Estimates, from a fitted model

ML-estimated band gap energy [electron-volts]
SiAgB$_{3}$O$_{7}$ | 4.9
CeTi$_{1.96}$Sn$_{0.04}$O$_{6}$ (cerium titanium tin oxide) | 2.9
In$_{0.6}$Ga$_{0.4}$Bi$_{0.0318}$As$_{0.9682}$ (indium gallium bismuth arsenide) | 0.55
SrNa$_{4}$(BO$_{3}$)$_{2}$ | 5.1
Li$_{2}$NiPt$_{3}$S$_{8}$ (lithium nickel platinum sulfide) | 1.0
K$_{2}$Ga$_{3}$AgSe$_{6}$ (potassium gallium silver selenide) | 1.9
Sr$_{0.04}$La$_{1.96}$CuO$_{4}$ (strontium lanthanum copper oxide) | 2.0
Al$_{2}$O$_{3}$SeZn | 4.3
SrCdIn$_{4}$CuS$_{9}$ | 1.9
Cs$_{2}$AgBi$_{0.52}$Sb$_{0.48}$Br$_{6}$ | 2.1
Yb$_{2}$HgS$_{4}$ (ytterbium mercury sulfide) | 2.1
FeSe4 | 1.0
K$_{6}$Ba$_{3}$Rh$_{2}$Cu$_{6}$S$_{22}$ | 1.1
Eu0.9Ba0.1S | 1.8
Zn3Sb0.7P1.3 | 0.74
NaNb2SbS10 | 1.6